Machine-learning estimates for possibly hypothetical materials (not calculations).

ML-PBEsol predicts that Co15Ga3Hf7Si7Sm2 (Fm-3m) (remark: 4f levels left out) has a predicted band gap of 0.00 eV.

ML-r2SCAN predicts that Na2Ti9Te6O6 (C2/m) has a predicted band gap of 0.00 eV.